Rough figures, taken from calculations and perturbed at random.

Q: What is the approximate r2SCAN (Ansatz, on a learned potential's structure, mesh ang: 32) per-defect segregation energy for a Σ7(123) grain boundary in Mo with its tight atom taken out, in a 2-fold cell? A: -1.69 eV.
Next is a 3-fold supercell of the tungsten Σ3(112) grain boundary with fluorine and silicon at interstitial positions 1 and 3, respectively, and phosphorus replacing the compressed host atom, where approximate r2SCAN (Ansatz, on a learned potential's structure, mesh ang: 32) puts the per-defect segregation energy at -0.3 eV.
Next is the Cu Σ11(113) boundary containing one tight-site vacancy per 2-fold cell, where approximate LDA (VASP, on a learned potential's structure, mesh ang: 48) puts the per-defect segregation energy at 0.1 eV.
Going by approximate r²SCAN, the per-defect segregation energy for a Σ11(113) GB in Cu with substitutional S at the compressed site should be -0.07 eV.
In the case of a Σ5(210) grain boundary in Mo with C in hole 3, the per-defect segregation energy from approximate r2SCAN (VASP, on a learned potential's structure, mesh ang: 32) is -2.8 eV.
Turning to a (10-11) grain boundary in Ru with O at interstitial site 1, in a 2-fold supercell, the approximate r²SCAN per-defect segregation energy amounts to -0.5 eV.
